crystal, theory, remark, n-SBH [eV]
single-layer MoS2 supported on In(001), ML-r2SCAN+rVV10 with HSE06 band edges, this method failed a lab check, 0.34
single-layer GeSe supported on Ag(100), ML-r2SCAN+rVV10 with HSE06 band edges, this method failed a lab check, 0.73
monolayer α-In2Se3 (tetrahedral In down) on Pb(100), ML-r2SCAN+rVV10 with HSE06 band edges, this method failed a lab check, 0.16
single-layer SnO supported on VS2, ML-r2SCAN+rVV10 with HSE06 band edges, this method failed a lab check, 2.99
single-layer MoSSe (Se side down) supported on ZrSiTe, ML-r2SCAN+rVV10 with HSE06 band edges, this method failed a lab check, 1.32
single-layer Bi2Te3 supported on As(0001), ML-r2SCAN+rVV10 with HSE06 band edges, this method failed a lab check, -0.57
monolayer PbI2 on Zn(0001), ML-r2SCAN+rVV10 with HSE06 band edges, this method failed a lab check, -0.02
single-layer MoSe2 supported on RuO2(110), ML-r2SCAN+rVV10 with HSE06 band edges, this method failed a lab check, 1.40
single-layer PdS2 supported on RhTe2, ML-r2SCAN+rVV10 with HSE06 band edges, this method failed a lab check, 0.96
monolayer MoSi2N4 on IrO2(110), ML-r2SCAN+rVV10 with HSE06 band edges, this method failed a lab check, 1.63
single-layer MoSSe (S side down) supported on graphite, ML-r2SCAN+rVV10 with HSE06 band edges, this method failed a lab check, 0.21
single-layer α-In2Se3 (octahedral In down) supported on AuAl2(111), ML-r2SCAN+rVV10 with HSE06 band edges, this method failed a lab check, -0.44
monolayer MoTe2 on Rh(110), ML-r2SCAN+rVV10 with HSE06 band edges, this method failed a lab check, 0.76
monolayer SnS on RhTe2, ML-r2SCAN+rVV10 with HSE06 band edges, this method failed a lab check, 1.53
monolayer Bi2Se3 on TiC(100), ML-r2SCAN+rVV10 with HSE06 band edges, this method failed a lab check, -0.68
single-layer HfS2 supported on Td-WTe2, ML-r2SCAN+rVV10 with HSE06 band edges, this method failed a lab check, 0.24